Predictions of a model fitted to DFT for possibly hypothetical materials (not first-principles results):

- MnYLa$_{2}$Sr [#123]: ML-r²SCAN ε$_{2}$ at 2 eV excluding the intraband (Drude) term 16.6